Machine-learning estimates, not calculations

When a complex of Nb on the Zr site and Zn at a Zr site in monoclinic ZrO2 is calculated with ML-HSE06 (remark: shallow levels aren't counted), the (0/-1) level measured from the valence band maximum is 1.03 eV. When the 0 state of Pd_Si bound to a nearest-neighbour Si vacancy in Si (diamond-cubic) is calculated with ML-HSE06, the energy barrier for diffusion (excluding formation) is 1.36 eV. We ran ML-estimated HSE06 on a vacancy of O next to interstitial Co in monoclinic HfO2 [P21/c] (remark: shallow levels aren't counted) and found that its transition level above valence band (+2/+1) is 3.42 eV. When antimony migration by the interstitial mechanism in AlN [P63mc] (wurtzite, charge +1) is calculated with ML-HSE06, the long-range migration barrier is 1.63 eV. When Cd substituting for Ge next to a La atom occupying a Ge site in hexagonal GeO2 is calculated with surrogate HSE06, the binding energy (positive if they attract) (Cd_Ge(0) + La_Ge(+1) → Cd_Ge–La_Ge(+1)) is 2.05 eV. We ran ML-predicted HSE06 on iodine in place of one oxygen atom next to an extra, interstitial magnesium atom in rock-salt MgO and found that its reaction energy gain for I_O(-1) + Mg_i(0) → I_O–Mg_i(-1) is 0.98 eV. When a Lu atom occupying a Ga site paired with a N atom occupying a P site in zinc-blende GaP is calculated with ML-estimated HSE06, the complex binding energy, Lu_Ga(0) + N_P(0) → Lu_Ga–N_P(0) is 0.54 eV. We ran ML-estimated HSE06 on Mn(i)(+1) in Y2O3 (bixbyite) and found that its migration energy is 0.84 eV.